Estimates for ideal, clean interfaces

formula & theory & remark & work of separation [J m-2] \\
\hline
cubic FeNi$_3$(100)/cubic lanthanum monotelluride (100) interface & ML-predicted r2SCAN+rVV10 & - & 2.15 \\
orthorhombic CaAg(001)/olivine-type beryllium aluminate (100) interface & ML-predicted r2SCAN+rVV10 & this method failed a lab check: work of separation & 2.51 \\
P4/mmm FeNi(100) on P-3m1 HfS2(0001) & ML-predicted r2SCAN+rVV10 & this method failed a lab check: work of separation & 1.25 \\
cubic LuPd(100)/tetragonal zinc fluoride (101) interface & ML-predicted r2SCAN+rVV10 & this method failed a lab check: work of separation & 2.84 \\
Pnma ZrGe(010) on P63/mmc Mg(0001) & ML-predicted r2SCAN+rVV10 & - & 1.69 \\
cubic xenon(111)/hexagonal CaAgAs(10-10) interface & ML-predicted r2SCAN+rVV10 & - & 0.26 \\
tetragonal yttrium disilicide (001)/hexagonal tungsten carbide (11-20) interface & ML-predicted r2SCAN+rVV10 & - & 3.71 \\
cubic silver oxide (100)/cubic lead sulfide (100) interface & ML-predicted r2SCAN+rVV10 & - & 1.35 \\
cubic potassium oxide (111)/tetragonal tin monoxide (001) interface & ML-predicted r2SCAN+rVV10 & - & 0.23 \\
scandium(0001)/titanium monosilicide (210) & ML-predicted r2SCAN+rVV10 & this method has passed no lab check, and failed one on pairs that react & 3.03 \\
tin(100)/molybdenum disilicide (001) & ML-predicted r2SCAN+rVV10 & this method has passed no lab check, and failed one on pairs that react & 1.59 \\
B2 TiRe(110)/orthorhombic Te$_2$SO$_7$(010) interface & ML-predicted r2SCAN+rVV10 & this method failed a lab check: work of separation & 0.92 \\
hexagonal Sc$_5$Si$_3$(10-10)/fcc palladium(100) interface & ML-predicted r2SCAN+rVV10 & - & 4.66 \\
AlB2-type yttrium disilicide (10-11)/trigonal SrZn$_2$P$_2$(0001) interface & ML-predicted r2SCAN+rVV10 & this method failed a lab check: work of separation & 0.99 \\
P-43m Cu3TaS4(100) on I41/a SrWO4(001) & ML-predicted r2SCAN+rVV10 & - & 0.81 \\
cubic copper(I) chloride (100)/monoclinic lanthanum disilicate (011) interface & ML-predicted r2SCAN+rVV10 & - & 1.09 \\
tetragonal titanium diantimonide (112)/trigonal IrGe$_4$(0001) interface & ML-predicted r2SCAN+rVV10 & - & 1.9 \\
orthorhombic Nb$_3$B$_4$(001)/orthorhombic palladium monosilicide (111) interface & ML-predicted r2SCAN+rVV10 & - & 3.81 \\
P4/mmm NbIr(101) on R-3c Cr2O3(0001) & ML-predicted r2SCAN+rVV10 & this method failed a lab check: work of separation & 3.03 \\
tetragonal hafnium dihydride (101)/tetragonal Nb$_4$O$_5$(100) interface & ML-predicted r2SCAN+rVV10 & - & 2.57 \\
Pnma Cr3C(001) on I-42d CuGaSe2(101) & ML-predicted r2SCAN+rVV10 & this method failed a lab check: work of separation & 2.8 \\
Fd-3m LuRh2(100) on P63/mmc BN(0001) & ML-predicted r2SCAN+rVV10 & this method failed a lab check: work of separation & 0.77 \\
cubic Ir$_3$Ge$_7$(110)/orthorhombic BaPd(010) interface & ML-predicted r2SCAN+rVV10 & - & 1.83 \\
bcc niobium(110)/hexagonal LaZn$_5$(10-10) interface & ML-predicted r2SCAN+rVV10 & - & 3.06 \\